Estimates for ideal, clean interfaces

## Al2SiO5(101) with a CuZn(110) overlayer
surrogate r²SCAN+rVV10 results
remark: this method failed a lab check: a work of adhesion's change between two substrates
separation work: 0.75 J m⁻²

## TiSi(210) with a Rh(001) overlayer
surrogate r²SCAN+rVV10 results
remark: this method has passed no lab check, and failed one on pairs that react
separation work: 4.99 J m⁻²

## Nb3Se4(11-20)/W2C(101) stack
surrogate r²SCAN+rVV10 results
ideal work of separation (W_sep): 2.5 J m⁻²

## ZnP2(001)/Cs2PbCl6(100) stack
surrogate r²SCAN+rVV10 results
ideal work of separation (W_sep): 0.33 J m⁻²

## FeAl3Si2(001)/Nb3Sn(100) stack
surrogate r²SCAN+rVV10 results
ideal work of separation (W_sep): 3.58 J m⁻²

## Fm-3m ZrO2(110) on Pca21 HfO2(110)
surrogate r²SCAN+rVV10 results
ideal work of separation (W_sep): 3.76 J m⁻²

## Rb2HgO2(001)/CuCl(110) stack
surrogate r²SCAN+rVV10 results
ideal work of separation (W_sep): 0.21 J m⁻²

## WTe2(001)/Pb3O4(100) stack
surrogate r²SCAN+rVV10 results
remark: this method failed a lab check: work of separation
ideal work of separation (W_sep): 0.27 J m⁻²

## Ta-terminated Ta2B(001) with a TiN(001) overlayer
surrogate r²SCAN+rVV10 results
remark: this method has passed no lab check, and failed one on pairs that react
separation work: 3.8 J m⁻²

## Ni3P(101)/RbTbSe2(0001) stack
surrogate r²SCAN+rVV10 results
remark: this method failed a lab check: work of separation
ideal work of separation (W_sep): 0.54 J m⁻²

## LaZn5(10-10)/ThGe(100) stack
surrogate r²SCAN+rVV10 results
ideal work of separation (W_sep): 2.03 J m⁻²

## ThP(100)/AlTi4N3(0001) stack
surrogate r²SCAN+rVV10 results
ideal work of separation (W_sep): 2.91 J m⁻²

## K(111)/Ni2In3(01-11) stack
surrogate r²SCAN+rVV10 results
ideal work of separation (W_sep): 0.96 J m⁻²

## NbAu2(11-20)/LaOBr(001) stack
surrogate r²SCAN+rVV10 results
remark: this method failed a lab check: work of separation
ideal work of separation (W_sep): 0.69 J m⁻²

## MgAl2O4(001) with an In(101) overlayer
surrogate r²SCAN+rVV10 results
remark: this method failed a lab check: a work of adhesion's change between two substrates
separation work: 0.43 J m⁻²

## SrBi2Ta2O9(100)/K3OI(100) stack
surrogate r²SCAN+rVV10 results
ideal work of separation (W_sep): 1.95 J m⁻²

## Mo(100)/MgB4(001) stack
surrogate r²SCAN+rVV10 results
remark: this method failed a lab check: work of separation
ideal work of separation (W_sep): 4.22 J m⁻²

## Pm-3m TiTc(110) on R-3c LaAlO3(11-20)
surrogate r²SCAN+rVV10 results
remark: this method failed a lab check: work of separation
ideal work of separation (W_sep): 2.08 J m⁻²

## Pnma LaInO3(100) on I4mm BaSrTi2O6(110) [perovskite (100)]
surrogate r²SCAN+rVV10 results
ideal work of separation (W_sep): 1.61 J m⁻²

## TaIr3(111)/CrB4(001) stack
surrogate r²SCAN+rVV10 results
ideal work of separation (W_sep): 5.08 J m⁻²

## BaO-terminated BaSnO3(001) with a CuAu(101) overlayer
surrogate r²SCAN+rVV10 results
remark: this method failed a lab check: a work of adhesion's change between two substrates
separation work: 0.7 J m⁻²

## CaAg(111)/TaO2(100) stack
surrogate r²SCAN+rVV10 results
ideal work of separation (W_sep): 1.29 J m⁻²

## R-3m YOF(01-12) on Pnma MoO3(100)
surrogate r²SCAN+rVV10 results
ideal work of separation (W_sep): 0.22 J m⁻²

## Na3P(0001)/zinc-blende BN(111)B stack
surrogate r²SCAN+rVV10 results
ideal work of separation (W_sep): 2.35 J m⁻²